According to ML-r2SCAN meta-GGA, a dilute Ge impurity in magnesium (Mg) [P63/mmc] has a solution energy E_sol (elemental solute reference) of -0.24 eV.
According to ML-r2SCAN meta-GGA, La2HgSiO6 [R3] (temp. 300 K) has a phonon thermal conductivity of the isotopically pure crystal of 2.31 W/mK.
According to ML-r2SCAN meta-GGA, H-terminated diamond(001) covered by MoSi2 has an interface energy of 2.54 J m⁻².
At the ML-r2SCAN meta-GGA level, YSrTe2F [P4/nmm] shows a formation enthalpy of -2.50 eV per atom.